Compound & Space group & Functional & Result \\
\hline
Co$_{24}$Fe$_9$In$_4$Ti$_3$Si$_8$ & Pm$\bar{3}$m & ML-r²SCAN, quasi-harmonic to first order & average linear CTE at 300 K (r2SCAN) 8.9 ×10⁻⁶ K⁻¹ \\
niobium phosphide & I4$_1$md & ML-r2SCAN & average linear thermal expansivity at T = 300 K 5.5 ×10⁻⁶ K⁻¹ \\
MgAu3Sn2 & P63/mmc & ML-r²SCAN, quasi-harmonic to first order & average linear CTE at 300 K (r2SCAN) 18.7 ×10⁻⁶ K⁻¹ \\
sodium peroxide & P6$_3$/mmc & ML-r2SCAN & average linear thermal expansivity at T = 300 K 26.8 ×10⁻⁶ K⁻¹ \\
Zn$_3$AsP & R3c & ML-r²SCAN+rVV10, quasi-harmonic to first order & average linear CTE at 300 K (r2SCAN) 13.4 ×10⁻⁶ K⁻¹ \\
SnSO$_4$F$_2$ & P2$_1$/c & ML-r²SCAN+rVV10 & average linear thermal expansivity at T = 300 K 15.4 ×10⁻⁶ K⁻¹ \\
Nb$_4$N$_5$ & I4/m & ML-r2SCAN & average linear thermal expansivity at T = 300 K 6.6 ×10⁻⁶ K⁻¹ \\
NiCoV$_6$ & Pm$\bar{3}$ & ML-r²SCAN, quasi-harmonic to first order & average linear CTE at 300 K (r2SCAN) 7.1 ×10⁻⁶ K⁻¹ \\
TaFe$_2$Ca$_2$N$_5$ & Pca2$_1$ & ML-r²SCAN, quasi-harmonic to first order & average linear CTE at 300 K (r2SCAN) 6.6 ×10⁻⁶ K⁻¹ \\
Au$_3$Ac$_3$Sb$_4$ & I$\bar{4}$3d & ML-r²SCAN, quasi-harmonic to first order & average linear CTE at 300 K (r2SCAN) 14.2 ×10⁻⁶ K⁻¹ \\
SnTiZrC & P$\bar{3}$m1 & ML-r²SCAN, quasi-harmonic to first order & average linear CTE at 300 K (r2SCAN) 8.0 ×10⁻⁶ K⁻¹ \\
Ta$_3$YC$_4$ & Cmmm & ML-r2SCAN & average linear thermal expansivity at T = 300 K 6.5 ×10⁻⁶ K⁻¹ \\
TaVCSe2 & P3m1 & ML-r²SCAN, quasi-harmonic to first order & average linear CTE at 300 K (r2SCAN) 9.1 ×10⁻⁶ K⁻¹ \\
triclinic K$_8$Rb$_7$LiZn$_7$RhPb$_8$ & P$\bar{1}$, #2 & ML-r2SCAN & average linear thermal expansivity at T = 300 K 29.4 ×10⁻⁶ K⁻¹ \\
Au$_5$Pd$_2$Sn$_{12}$In$_2$ & I4/mmm & ML-r²SCAN, quasi-harmonic to first order & average linear CTE at 300 K (r2SCAN) 16.8 ×10⁻⁶ K⁻¹ \\
K2FePd2Se5 & F-43m & ML-r²SCAN, quasi-harmonic to first order & average linear CTE at 300 K (r2SCAN) 17.8 ×10⁻⁶ K⁻¹ \\